Neither calculated nor measured, every value below is a machine-learned model's estimate of what the named method would find. Some random noise has been added.

The short answer is that the ML-predicted r2SCAN dopant segregation energy (positive if the dopant prefers the semiconductor interior to every interface site) for the Ni3Ge/Si (111) interface with the Al_i defect (remark: an idealized interface) is -2.8 eV.
The value we adopt for the ML-predicted HSE06 binding energy Eb for neutral defects (positive = bound) of the F(i)–Mn(i) pair in 3C-silicon carbide is 2.5 eV.
In this work, the segregation energy (energy change on moving the dopant from inside the semiconductor to its most stable interface site) for an interstitial F atom at the plane of contact between Pd and Si (001) (remark: an idealized interface) at the ML-predicted r2SCAN level is about -1.6 eV.
Using ML-predicted HSE06, we find that the binding energy (positive if they attract) (between neutral defects) for the Na_{Si}-Bi_{Si} associate in Si (silicon) is 1.8 eV.
At the ML-predicted r2SCAN level, the relaxed interfacial work of separation for Mo (110) deposited over H at 1/4 monolayer coverage on rhombohedral perovskite-structured LaAlO3 (10-10) (remark: not checked against measurements) is 0.8 J/m^2.
The ML-predicted r2SCAN best-site segregation energy (interface minus semiconductor interior) for an extra Ti atom between lattice sites at the Rh (fcc)/Si (001) interface (remark: an idealized interface) is -2.6 eV.
Here the pairing energy (neutral pair from neutral constituents, energy released on pairing) for interstitial Pt neighboring interstitial Al (Pt_{i}–Al_{i}) in diamond-cubic Ge is given by ML-predicted HSE06 as 1.1 eV.
We consider an interface holding S at 8.2 atoms per nm² between Pb (001) and N-terminated antiperovskite-structured Ti3AlN (001) (remark: this method has passed no lab check, and failed one on pairs that react), for which the ML-predicted r2SCAN+rVV10 relaxed work of separation (cost per unit area of detaching the film, with the impurity on the more favourable face) is 0.81 J/m^2.
Density functional theory with ML-predicted r2SCAN puts the work of separation (relaxed, with the impurity staying on whichever surface gives the lower energy) for the Sn (100)/molybdenum disilicide-structured WSi2 (001) junction incorporating H impurities at 3.9e14 cm⁻² (remark: not checked against measurements) at about 1.1 J/m^2.
With ML-predicted r2SCAN, the relaxed interfacial work of separation for Ru (0001) in contact with rutile-structured SnO2 (110) across an interface containing S impurities at 6.2e14 cm⁻² (remark: not checked against measurements) is about 0.22 J/m^2.
Modelling Rh (001) on HfO2 (101) (tetragonal zirconia type) with 10.4 atoms of O per square nanometre between them (remark: not checked against measurements) with ML-predicted r2SCAN, one finds that the relaxed separation energy per unit area is about 0.6 J/m^2.
Checked the ML-predicted HSE06 complex binding energy for neutral pair from neutral constituents (positive if bound) for a pair made of interstitial sulfur and interstitial gold in α-SnO (P4/nmm, tetragonal) and got -0.5 eV.
Result for Mg at a site normally held by Ge at the buried interface of Hf2Cu-covered Ge (001) (remark: an idealized interface), ML-predicted r2SCAN level, solute segregation energy (energy with the dopant at its preferred interface site less that with it in the semiconductor): -2.06 eV.
The ML-predicted r2SCAN number for the segregation energy per dopant atom of the Gd3Si5/SiGe (001) heterointerface hosting the Mn interstitial (remark: an idealized interface) is -2.84 eV.
